Surrogate-model predictions for known or invented materials:

compound & space group & system & theory & result \\
\hline
BaCaAlTaO6 & No. 216 & H interstitial (H_i) & ML-r2SCAN, against HSE06's band edges & ionisation energy of the defect's deepest level with respect to the closer band edge 1.10 eV \\
Ba2Zr3As3 & P63/mcm & - & ML-r2SCAN+rVV10 & incompressibility K 65 GPa \\